crystal & symmetry & functional & remark & result \\
\hline
Ba0.5Pb0.5Hf0.5Ti0.5O3/LaAl0.25Sc0.75O3 on PrScO3(001) & - & an ML model of a dielectric-dependent hybrid + SOC & this method failed a lab check & valence band step from LaAl0.25Sc0.75O3 to Ba0.5Pb0.5Hf0.5Ti0.5O3 0.58 eV \\
triclinic YBeSiBO6 & P-1, No. 2 & ML-r2SCAN & - & enthalpy of formation -3.17 eV/atom \\